Sr2ZrTi2O8 (space group #5) by ML-PBEsol → B0 116 GPa
CeBC (space group #63) by ML-r2SCAN → B0 129 GPa
Ag2GeO3 (space group P63/mcm) by ML-r2SCAN → B0 146 GPa
Pa2Si3Sb6Mo (space group Fm-3m) by ML-r2SCAN → B0 91 GPa